Estimated by a model fitted to DFT

Within ML-estimated HSE06, interstitial Ni and Sr occupying one C site on neighbouring sites in 4H-SiC is found to have a binding energy of the complex formed via Sr_C(-2) + Ni_i(0) → Sr_C–Ni_i(-2) of 0.87 eV.
The first-neighbour pair formed by the F_i defect and N at an interstitial site in monoclinic HfO2 [P21/c] was studied in surrogate HSE06, where its binding energy (positive if they attract) (F_i(-1) + N_i(+1) → F_i–N_i(0)) equals 1.02 eV.
Within ML-predicted HSE06, a pair made of a Si vacancy and substitutional vanadium in Si is found to have a binding energy (positive if they attract) (vanadium_Si(0) + v_Si(0) → vanadium_Si–v_Si(0)) of 1.9 eV.